Compound & Symmetry & System & Method & Remark & Result \\
\hline
Bi$_{2}$S$_{3}$ & R3m & - & ML-r²SCAN and r²SCAN+rVV10 & - & electronic contribution to the dielectric constant 11.4 \\
BaNb–a-SiO$_{2}$ interface & - & - & ML-DFT (r2SCAN) & a learned potential made the glass & rigid work of separation 2.49 J/m^2 \\
Zn$_{2}$InGaSb$_{2}$Te$_{2}$ & P1 & - & ML-r²SCAN+rVV10 & - & effective mass of a hole (m*$_{h}$) 0.33 mₑ \\
TlPb$_{15}$P$_{16}$ & Im$\bar{3}$m & - & ML-DFT (r2SCAN) & - & modulus of rigidity (G) 32.5 GPa \\
Pt(Cr) alloy at 400 K & - & - & ML-DFT (r2SCAN) & - & grain boundary segregation free energy 0.05 eV \\
ThAsGa & P4/nmm & (001) face & ML-RPBE & - & E$_{ad}$ of O using RPBE -0.87 eV \\
non-crystalline 51.9ZrO$_{2}$·25.2Nb$_{2}$O$_{5}$·23Ta$_{2}$O$_{5}$ & - & - & ML-r²SCAN+rVV10 & a learned potential made the glass & energy of formation -3.16 eV per atom \\
Cd$_{2}$OSe & I$\bar{4}$2d & - & ML-DFT (r2SCAN) & without LO-TO splitting & highest-frequency Γ mode without LO–TO splitting 420 cm-1 \\
HfAl3 on AlSb(001) & - & - & ML-DFT (r2SCAN) & - & interfacial energy γ 1.20 J/m^2 \\
FeScO4 & Cmmm & O vacancy & ML-hybrid DFT (HSE06) & further charges may be stable & donor level (+/0) above E$_{v}$ 1.12 eV \\
In$_{4}$AsS$_{8}$ & R$\bar{3}$ & - & ML-DFT (r2SCAN) & - & E$_{f}$ -0.48 eV per atom \\
CaHfIr$_{2}$ & P4/mmm & (114) face & ML-DFT (r2SCAN) & - & surface energy γ 1.67 J/m^2 \\
Mo(110)/ThO$_{2}$(110) & - & - & ML-r²SCAN+rVV10 with HSE06 band edges & - & Schottky barrier to the conduction band 2.20 eV \\
ZrIr & P2$_{1}$/m & - & ML-DFT (r2SCAN) & - & modulus of rigidity (G) 58 GPa \\
Mo$_{2}$B/GaAs(110) Schottky junction & - & - & ML-r²SCAN with HSE06 band edges & this method failed a lab check & Schottky barrier to the conduction band 0.47 eV \\
non-crystalline Ga$_{36}$Ag$_{7}$Te$_{11}$Se$_{46}$ & - & - & ML-r²SCAN+rVV10 & a learned potential made the glass & energy of formation -0.45 eV per atom \\
cubic LaS(100)/cubic V$_{3}$Ge(100) interface & - & - & ML-r²SCAN+rVV10 & this method failed a lab check & work of separation W$_{sep}$ 1.88 J/m^2 \\
hexagonal Sc$_{5}$Si$_{3}$(10$\bar{1}$0)/olivine-type BeAl$_{2}$O$_{4}$(010) stack & - & - & ML-r²SCAN+rVV10 with HSE06 band edges & this method failed a lab check & Schottky barrier to the conduction band 2.99 eV \\
Fe$_{2}$Sb$_{2}$O$_{5}$ & P4$_{2}$/m & Cl$_{\mathrm{O}}$ center, at the chemical potential limit most favorable to the defect & ML-r²SCAN with HSE06 band edges & further charges may be stable & defect formation energy with E$_{F}$ halfway between the VBM and CBM 1.75 eV \\
In$_{32}$O$_{47}$S & C2 & (100) face, from the bulk band edges & ML-DFT (r2SCAN) & - & ionization potential (IP) 6.23 eV \\
Zn$_{5}$TeS$_{4}$ & I$\bar{4}$m2 & V$_{\mathrm{Zn}}$ center & ML-hybrid DFT (HSE06) & further charges may be stable & acceptor level (0/-) above E$_{v}$ 0.42 eV \\
Zn$_{7}$Pd$_{9}$ & I4/mmm & - & ML-DFT (r2SCAN) & - & average linear thermal expansivity at T = 300 K 14.1 10⁻⁶/K \\
BiAs$_{3}$O$_{6}$ & P$\bar{3}$ & V$_{\mathrm{Bi}}$ center & ML-DD-RSH-CAM & further charges may be stable & donor level (+/0) above E$_{v}$ 1.46 eV \\
NaZnScF6 & P-31c & - & ML-r²SCAN+rVV10 & - & estimated band gap 6.56 eV \\